Surrogate-model predictions

formula, symmetry, case, method, remark, result
wurtzite ZnO, P63mc, Na on Zn's site next to interstitial Co, estimated HSE06 hybrid DFT, shallow levels aren't counted, donor level (+1/0) above Ev 1.85 eV
m-HfO2, -, As–Mo complex (AsHf–MoHf), ML-predicted HSE06 hybrid DFT, -, "complex binding energy ((As(Hf)–Mo(Hf))^{-1} formed from As(Hf)^{-1} + Mo(Hf)^{0}, positive means attraction) 0.11 eV"
InGaZnO4, P2/m, "Ta–F complex (Ta(Zn)–F(i)), ordered alloy phase", estimated HSE06 hybrid DFT, -, "complex binding energy ((Ta(Zn)–F(i))^{+1} formed from Ta(Zn)^{+2} + F(i)^{-1}, positive means attraction) 1.07 eV"
SiC, F-43m, "vanadium migration by the vacancy mechanism, 3C, on Si's site, paired with a vacancy of Si, charge +1", estimated HSE06 hybrid DFT, -, migration barrier 5.39 eV
α-GaN, -, Cl–Ni complex (Cl(N)–Ni(i)), ML-estimated HSE06 hybrid DFT, -, "complex binding energy (Fermi energy at mid-gap, positive means attraction) -0.19 eV"
zincblende GaP, -, Cl–F complex (ClP–FP), ML-predicted HSE06 hybrid DFT, shallow levels aren't counted, double donor level (+2/+1) above Ev 1.24 eV
zincblende InP, -, C–Na complex (CP–NaIn), estimated HSE06 hybrid DFT, -, "complex binding energy ((C(P)–Na(In))^{-3} formed from C(P)^{-1} + Na(In)^{-2}, positive means attraction) -0.69 eV"
rutile SnO2, P42/mnm, Ag–vacancy complex (AgSn–VO), ML-predicted HSE06 hybrid DFT, -, "complex binding energy ((Ag(Sn)–V(O))^{+2} formed from Ag(Sn)^{0} + V(O)^{+2}, positive means attraction) 1.19 eV"
wurtzite AlN, -, Ga–Nb complex (GaAl–NbAl), ML-HSE06 hybrid DFT, -, "complex binding energy ((Ga(Al)–Nb(Al))^{0} formed from Ga(Al)^{0} + Nb(Al)^{0}, positive means attraction) 0.03 eV"
bixbyite Y2O3, -, "Cu(i) migration, +2 charge state", surrogate r2SCAN meta-GGA, -, migration barrier 0.91 eV
β-Ga2O3, C2/m, Cr–Ga complex (Cr(i)–Ga(i)), ML-estimated HSE06 hybrid DFT, -, "complex binding energy (Fermi level at the host's own trapped hole's level, positive means attraction) -2.48 eV"
rutile GeO2, P42/mnm, Ag on Ge's site next to Zn on Ge's site, estimated HSE06 hybrid DFT, -, "complex binding energy (Fermi energy at the conduction band edge, positive means attraction) -2.03 eV"
CuAu-type In0.5Ga0.5As, -, "Zr–vacancy complex (ZrIn–VGa), ordered alloy phase", ML-estimated HSE06 hybrid DFT, -, "complex binding energy ((Zr(In)–V(Ga))^{0} formed from Zr(In)^{+1} + V(Ga)^{-1}, positive means attraction) 0.43 eV"
fluorite CaF2, -, Ag–Ni complex (Ag(Ca)–Ni(i)), ML-predicted HSE06 hybrid DFT, shallow levels aren't counted, acceptor level (0/-1) above Ev 5.62 eV
zircon-type HfSiO4, -, Na–Sn complex (NaSi–SnSi), ML-predicted HSE06 hybrid DFT, -, "complex binding energy (Fermi energy at mid-gap, positive means attraction) 0.03 eV"
monoclinic ZrO2, -, Ga–W complex (GaZr–WZr), ML-estimated HSE06 hybrid DFT, -, "complex binding energy ((Ga(Zr)–W(Zr))^{0} formed from Ga(Zr)^{-1} + W(Zr)^{+1}, positive means attraction) 0.42 eV"
θ-Al2O3, -, "Cd(i) migration, +2 charge state", estimated r2SCAN meta-GGA, -, migration barrier 0.84 eV
A-La2O3, -, Se–Zr complex (SeO–ZrLa), ML-HSE06 hybrid DFT, shallow levels aren't counted, transition level (+7/+5) above Ev 0.57 eV
C, Fd-3m, Ga–C complex (Ga(C)–C(i)), ML-estimated HSE06 hybrid DFT, shallow levels aren't counted, donor level (+1/0) above Ev 1.58 eV
tetragonal SrTiO3, I4/mcm, Al–Mo complex (AlTi–MoTi), ML-HSE06 hybrid DFT, -, "complex binding energy (neutral defects, positive means attraction) 2.75 eV"
α-quartz SiO2, -, Li–Na complex (Li(Si)–Na(i)), ML-HSE06 hybrid DFT, shallow levels aren't counted, double donor level (+2/+1) below Ec 7.56 eV
rutile TiO2, P42/mnm, Hf on Ti's site next to Mo on Ti's site, estimated HSE06 hybrid DFT, -, "complex binding energy ((Hf(Ti)–Mo(Ti))^{+2} formed from Hf(Ti)^{0} + Mo(Ti)^{+2}, positive means attraction) 0.01 eV"
rhombohedral perovskite LaAlO3, -, As–Si complex (AsO–SiLa), surrogate HSE06 hybrid DFT, -, "complex binding energy ((As(O)–Si(La))^{+2} formed from As(O)^{+1} + Si(La)^{+1}, positive means attraction) 1.57 eV"
h-BN, P63/mmc, La on B's site next to N on B's site, ML-HSE06 hybrid DFT, -, "complex binding energy ((La(B)–N(B))^{+2} formed from La(B)^{+1} + N(B)^{+1}, positive means attraction) 1.35 eV"
bixbyite Sc2O3, -, Ag–La complex (AgSc–LaSc), surrogate HSE06 hybrid DFT, -, "complex binding energy ((Ag(Sc)–La(Sc))^{0} formed from Ag(Sc)^{0} + La(Sc)^{0}, positive means attraction) 0.42 eV"
ZnTe, F-43m, "W migration by the interstitial mechanism, zinc-blende, charge +3", ML-estimated r2SCAN meta-GGA, -, migration barrier 1.12 eV
zincblende AlAs, -, "As-vacancy-assisted migration of As-site P, +1 charge state", estimated r2SCAN meta-GGA, -, migration barrier 2.57 eV
zincblende GaAs, -, Nb–Te complex (NbGa–TeAs), surrogate HSE06 hybrid DFT, shallow levels aren't counted, double donor level (+2/+1) above Ev 0.2 eV
diamond cubic Si, Fd-3m, Re–Te complex (ReSi–TeSi), ML-HSE06 hybrid DFT, shallow levels aren't counted, triple donor level (+3/+2) above Ev 0.12 eV
zincblende Si0.5Ge0.5, -, "As–Mn complex (As(Ge)–Mn(i)), ordered alloy phase", ML-estimated HSE06 hybrid DFT, -, "complex binding energy (Fermi energy at the conduction band edge, positive means attraction) 0.36 eV"
orthorhombic YF3, -, "Bi(i) migration, +3 charge state", estimated r2SCAN meta-GGA, -, migration barrier 1.74 eV
fluorite-type CoSi2, -, Co-vacancy-assisted migration of Co-site S, ML-estimated r2SCAN meta-GGA, -, migration barrier 2.82 eV